A fitted model's guesses for possibly hypothetical materials (not simulated directly).

[ML-r2SCAN] Be3MoB4 [Pm]: interband ε2 (1.25 eV) = 16.6
[ML-r2SCAN] Mg2Ti6Ga3Ni6N5 [No. 194]: interband ε2 (1.25 eV) = 27.2